# Learned estimates of DFT results for possibly hypothetical materials (not first-principles results)

We ran ML-r2SCAN+rVV10 and r2SCAN on Sb₂TeSe₂ (#166) and found that its IR intensity summed over all modes is 5004 km/mol.
When Tl2GeF6 (Immm) is calculated with ML-r2SCAN and HSE06, the IR intensity summed over all modes is 2080 km/mol.
We ran ML-r²SCAN on KBaP3O6N3H3 (C2/m) and found that its IR intensity summed over all modes is 10733 km/mol.
When Na₂O (sodium oxide) (#166) is calculated with ML-r2SCAN+rVV10 and r2SCAN, the IR intensity summed over all modes is 802 km/mol.
When V₂O₅ (vanadium(V) oxide) (#43) is calculated with ML-r²SCAN, the IR intensity summed over all modes is 10143 km/mol.
We ran ML-r²SCAN on GaRhO3 (P63/m) and found that its IR intensity summed over all modes is 2931 km/mol.
We ran ML-r2SCAN+rVV10 and r2SCAN on Ca₂MgPAs (#36) and found that its IR intensity summed over all modes is 2292 km/mol.
When YBiO2S (P21/m) is calculated with ML-r²SCAN, the IR intensity summed over all modes is 4781 km/mol.
When CsNaCd₂SbAsO₈ (#82) is calculated with ML-r2SCAN+U and HSE06, the IR intensity summed over all modes is 6631 km/mol.
We ran ML-r2SCAN+U+rVV10 and HSE06 on Rb₃MgVCl₈ (#123) and found that its IR intensity summed over all modes is 2202 km/mol.
We ran ML-r2SCAN and HSE06 on MgMnCr4O8 (F-43m) and found that its IR intensity summed over all modes is 9956 km/mol.
When Te2SeSO10 (P1) is calculated with ML-r²SCAN, the IR intensity summed over all modes is 12470 km/mol.
When SiN (C2) is calculated with ML-r2SCAN+rVV10 and r2SCAN, the IR intensity summed over all modes is 2163 km/mol.
When Sr₂₃Ca₉O₃₂ (#123) is calculated with ML-r2SCAN and HSE06, the IR intensity summed over all modes is 27278 km/mol.
We ran ML-r2SCAN+rVV10 and r2SCAN on CaCd₃S₄ (#215) and found that its IR intensity summed over all modes is 2302 km/mol.
When SrLiPO₄ (#1) is calculated with ML-r²SCAN, the IR intensity summed over all modes is 4010 km/mol.